Surrogate-model predictions

GaN (gallium mononitride), Te–O complex (Te_N–O_N); ML-predicted HSE06 (remark: shallow levels aren't counted); transition level (+2/0) above E_v: 3.12 eV
2H-tungsten(IV) selenide, H–Mn complex (H_i–Mn_W); estimated HSE06; complex binding energy (Mn_W′ + H_i^• → (Mn_W–H_i)^×, positive = bound): 0.79 eV
c-diindium trioxide, Ga–Br complex (Ga_In–Br_O); ML-HSE06; complex binding energy (neutral pair from neutral constituents, positive = bound): 0.47 eV
HfZrO4 (hafnium zirconate) (Pc), W–Cd complex (W_Zr–Cd_Zr), modeled as an ordered alloy; ML-estimated HSE06 (remark: shallow levels aren't counted); donor level (+1/0) above E_v: 0.86 eV
ZrSiO4 (I41/amd), Al on Si's site next to Y on Zr's site; estimated HSE06; complex binding energy (Al_Si′ + Y_Zr′ → (Al_Si–Y_Zr)′′, positive = bound): -0.38 eV
beta-gallium sesquioxide (C2/m), Sc–Mo complex (Sc_Ga–Mo_Ga); surrogate HSE06 (remark: shallow levels aren't counted); triple donor level (+3/+2) above E_v: 1.34 eV
wurtzite AlN (P63mc), C on N's site next to Mo on Al's site; estimated HSE06 (remark: shallow levels aren't counted); double acceptor level (-1/-2) above E_v: 5.43 eV
hexagonal lanthanum sesquioxide, vacancy–Cu complex (V_La–Cu_La); ML-HSE06 (remark: shallow levels aren't counted); transition level (-3/-4) above E_v: 2.04 eV
3C-SiC (F-43m), Sr on C's site next to interstitial Li; estimated HSE06; complex binding energy (Sr_C^•• + Li_i^• → (Sr_C–Li_i)^•••, positive = bound): -0.11 eV
quartz (silicon(IV) oxide) (P3221), Nb–Ga complex (Nb_Si–Ga_Si); ML-estimated HSE06 (remark: shallow levels aren't counted); donor level (+1/0) below E_c: 7.19 eV
2H-moly disulfide, Se–In complex (Se_S–In_Mo); ML-estimated HSE06; complex binding energy (In_Mo′′ + Se_S^× → (In_Mo–Se_S)′′, positive = bound): -0.04 eV
cuprite red copper oxide, H–Be complex (H_i–Be_Cu); estimated HSE06; complex binding energy (Be_Cu^× + H_i^× → (Be_Cu–H_i)^×, positive = bound): 1.14 eV
monoclinic hafnium(IV) oxide, N–vacancy complex (N_i–V_Hf); ML-estimated HSE06 (remark: shallow levels aren't counted); double acceptor level (-1/-2) above E_v: 2.12 eV
θ-aluminum(III) oxide (C2/m), Te interstitial migration, neutral charge state; ML-r²SCAN; migration barrier: 0.24 eV
α-quartz germanium(IV) oxide, W–Ta complex (W_Ge–Ta_Ge); ML-predicted HSE06; complex binding energy (neutral pair from neutral constituents, positive = bound): 0.59 eV
Ge (germanium), C–Te complex (C_i–Te_Ge); surrogate HSE06; complex binding energy (Te_Ge^•• + C_i′ + e⁻ → (Te_Ge–C_i)^×, positive = bound): 1.21 eV